Estimated by a model fitted to DFT

When the complex formed by a carbon-for-oxygen substitution and a tungsten-for-gallium substitution in monoclinic gallium oxide is calculated with estimated hybrid DFT (HSE06), the E_bind for neutral defects (positive = bound) is 1.54 eV.